Surrogate-model predictions

formula & system & theory & remark & (+1/0) level measured from the valence band maximum [eV] \\
\hline
polar orthorhombic HfO2 & Ag_Hf substitution paired with a missing oxygen atom & ML-estimated HSE06 & shallow levels aren't counted & 1.28 \\